# Values estimated by a neural network (not simulated directly)

Calculations on DyMgBi2 in R3m with ML-r²SCAN+rVV10 yield a resistivity times mean free path along best axis of 18.1 ×10⁻¹⁶ Ω m².

With ML-r2SCAN, we obtain for Mg5Al5Co2Au8 in P4/mmm a resistivity times mean free path along best axis of 12.8 ×10⁻¹⁶ Ω m².

Calculations on La2CuZn in R-3m with ML-r2SCAN yield a resistivity times mean free path along best axis of 12.9 ×10⁻¹⁶ Ω m².

With ML-r2SCAN, we obtain for V5MoCr4 in P4/mmm a resistivity times mean free path along best axis of 6.21 ×10⁻¹⁶ Ω m².